Rough figures, taken from calculations and perturbed at random

hexagonal C1 Si1 (space group #186), diffusion of C-site B via C vacancies, 4H, +1 charge state / approximate HSE06 hybrid DFT / migration barrier (within the (0 0 1) plane): 5.63 eV
monoclinic HfO₂, Nb–H defect pair (Nb_Hf–Hᵢ) / approximate HSE06 hybrid DFT / binding energy (positive if they attract) (Nb_Hf(0) + H_i(-1) → Nb_Hf–H_i(-1)): 0.2 eV